Approximate values from a learned model for possibly hypothetical materials (not calculations).

ML-r2SCAN meta-GGA gives CuSnRu₈Rh₂ in No. 28 a formation energy of 0.03 eV/atom.